Cu2ZnGeTe4 in I-4, Al on Ge's site by ML-r2SCAN+rVV10 with HSE06 band edges (remark: further charges may be stable) -> transition level above valence band (0/-1) 0.02 eV
CsRbBi₂ in P2₁, no. 4, cesium interstitial (Csᵢ) by ML-HSE06 (remark: further charges may be stable) -> transition level above valence band (0/-1) 0.94 eV
TlAg₃HfS₄ in P4̄3m, no. 215, sulfur vacancy (V_S) by ML-HSE06 (remark: further charges may be stable) -> transition level above valence band (0/-1) 2.47 eV
Sr2TiO4 in I4/mmm, Li on Sr's site by ML-r2SCAN with HSE06 band edges (remark: further charges may be stable) -> transition level above valence band (0/-1) 0.76 eV
YAlTeO₆ in P312, no. 149, yttrium-on-tellurium antisite defect (Y_Te) by ML-DD-RSH-CAM (remark: further charges may be stable) -> transition level above valence band (0/-1) 2.81 eV
BaGa₂Ge₂O₈ in P2₁/c, no. 14, potassium dopant on a barium site (K_Ba) by ML-DD-RSH-CAM (remark: further charges may be stable) -> transition level above valence band (0/-1) 2.62 eV
SrZrO₃ in Cmc2₁, no. 36, scandium dopant on a zirconium site (Sc_Zr) by ML-r2SCAN with HSE06 band edges (remark: further charges may be stable) -> transition level above valence band (0/-1) 1.04 eV
SrY₂In₂Bi₂O₁₀ in Cmcm, no. 63, vanadium dopant on an yttrium site by ML-r2SCAN with HSE06 band edges (remark: further charges may be stable) -> transition level above valence band (0/-1) 2.83 eV
CuBSe₂ in I4̄2d, no. 122, boron-on-selenium antisite defect (B_Se) by ML-DD-RSH-CAM (remark: further charges may be stable) -> transition level above valence band (0/-1) 0.72 eV
MgAl₂Te₄ in I4̄, no. 82, zirconium dopant on an aluminum site (Zr_Al) by ML-HSE06 (remark: further charges may be stable) -> transition level above valence band (0/-1) 2.30 eV
Sr3Ga2P4 in C2/c, Li on Sr's site by ML-DD-RSH-CAM (remark: further charges may be stable) -> transition level above valence band (0/-1) 0.02 eV
Fr₂KRuF₆ in Fm3̄m, no. 225, oxygen dopant on a fluorine site (O_F) by ML-r2SCAN with HSE06 band edges (remark: further charges may be stable) -> transition level above valence band (0/-1) 2.51 eV
La2ZnPtO6 in P21/c, Li on Zn's site by ML-HSE06 (remark: further charges may be stable) -> transition level above valence band (0/-1) 0.28 eV
TlLuTe2 in R-3m, Mg on Lu's site by ML-HSE06 (remark: further charges may be stable) -> transition level above valence band (0/-1) 0.00 eV
CdZnTe₂ in I4̄2d, no. 122, lithium dopant on a cadmium site (Li_Cd) by ML-r2SCAN+rVV10 with HSE06 band edges (remark: further charges may be stable) -> transition level above valence band (0/-1) 0.03 eV
SiSe₂ in P4₂/nmc, no. 137, arsenic dopant on a selenium site (As_Se) by ML-HSE06 (remark: further charges may be stable) -> transition level above valence band (0/-1) 1.26 eV